Estimates, from a fitted model

# ML-estimated average atomic volume [Å³ per atom]; ML-estimated coefficient of thermal conductivity [W/(m K)]; ML-estimated melting point [K]; ML-estimated Debye temperature θ_D [K]
In₂Te₃O₉, 14.73 1.80 1137 263
CeFe₄B, 13.15 12.5 1531 378
Ca₂AlP₂O₉, 11.58 2.29 1581 602
As₃Ge₂PZn₂, 21.8 5.5 1107 339
H4Pb3C6S8O6, 15.87 1.11 643 206
IrSe₃Cl₁₁, 26.7 1.00 397 149
TbZn₃, 18.64 21.3 1213 301
In₄Si₂S₃O₇, 15.05 2.79 1554 366